Approximate values from a learned model for materials that may not exist (not simulated directly).

When K3Cu2PdF9 (P4/mmm) is calculated with ML-r2SCAN+U, the predicted smallest valence-to-conduction band separation at the same k-point is 1.3 eV. We ran ML-DFT (r2SCAN) on Al5Fe8Co2Si2 (I4/mmm) and found that its C11 is 279 GPa. When Pt2Zn5Si (Immm) is calculated with ML-DFT (r2SCAN), the smallest principal Drude plasma energy ħω_p is 4.8 eV. When holmium manganite (Pnma) is calculated with ML-r2SCAN+U, the P-wave velocity V_P is 6.0 km/s.